All results below come from a machine-learned surrogate that estimates what the named method would give; none is a calculation or measurement. Some random noise has been added.

The entry for the Cu (111)/corundum-structured Al2O3 (11-20) stack with B at a coverage of 0.53 ML between the layers (remark: this method failed a lab check: a work of adhesion's change between two substrates) records the ML-predicted r2SCAN+rVV10 relaxed work of separation as about 1.50 J/m2.
The ML-predicted r²SCAN result for the solute segregation energy (energy with the dopant at its preferred interface site less that with it in the semiconductor) of an extra vanadium atom between lattice sites at the interface that Si (111) forms with Pb (remark: an idealized interface) is -1.1 eV.
In the ML-predicted r²SCAN description of the AuAl2/Si (001) heterointerface hosting the Bi-on-Si substitution (remark: an idealized interface), the energy of segregation (dopant at the optimal interface site minus dopant in the semiconductor) is -2.04 eV.
Estimated association energy for neutral pair from neutral constituents (positive if bound) for a defect pair of a P dopant on a Si site and a Pd interstitial defect (P(Si)–Pd(i)) in alpha-quartz SiO2 (ML-predicted HSE06): 1.7 eV.
The predicted defect binding energy (pair and separate parts all uncharged, positive means bound) for a defect pair in ML WSe2 with a single Mo adatom next to a single Na adatom, using ML-predicted HSE06, is about 1.7 eV.
